# Machine-learning estimates for materials that may not exist (not calculations)

With ML-r²SCAN+rVV10 with HSE06 band edges, we obtain for hexagonal BaAg₅ (101̄0)/cubic AlP (110) (remark: this method failed a lab check) a Schottky barrier to the conduction band of 0.72 eV. Calculations on BaY₂S₄ [Pnma, #62] with ML-r²SCAN+rVV10, without spin-orbit coupling, over all directions yield an electron band mass of 0.53 m0. Calculations on Ag3Sb3Te2 [P4/mmm] with ML-hybrid DFT (HSE06) yield a predicted band gap of 0.00 eV. With an ML model of the bands' velocities (r²SCAN, with PBEsol's spin-orbit correction), we obtain for Mg₇Au₂Ru [I4/mmm, #139] an unscreened plasma frequency ωp from the r²SCAN functional of 4.65 eV. Calculations on the point defect Vac_Sr in SrZn₂As₂ [P2/m, #10] (in the growth that favours it most) with ML-r²SCAN with HSE06 band edges (remark: further charges may be stable) yield a formation energy for EF in the middle of the band gap of 0.09 eV. With ML-r²SCAN+rVV10, we obtain for the Co (0001)/Ti-terminated TiB₂ (0001) interface (remark: this method failed a lab check) a reversible work per unit area to separate the interface into two free surfaces of 5.24 J/m². Calculations on Fm-3m RbF(100) on P42/mnm Bi2MgO6(100) with ML-r²SCAN+rVV10 with HSE06 band edges yield a valence-band offset (film minus the substrate) of -0.15 eV. With ML-DFT (r2SCAN), we obtain for ThOs₂Sb₂(112) surface [P4/nmm, #129] a WF of 4.15 eV. Calculations on P and Pd on each other's sites in BaPdP [P213] (charge: 0) with ML-DFT (r2SCAN) yield a formation energy of a close antisite pair of 2.02 eV. With ML-r²SCAN+rVV10, we obtain for glassy HfTeS (atomic ratio Hf:Te:S = 5:33:62) (remark: a learned potential made the glass) a Young's modulus of 16.5 GPa. With ML-DFT (PBEsol), we obtain for SrAu₆Ge₂ [C2/m, #12] an enthalpy of formation of -0.26 eV atom⁻¹. Calculations on LaGaGeH [P3m1, #156] with ML-DFT (r2SCAN) yield a bare plasma frequency ωpl of 4.11 eV.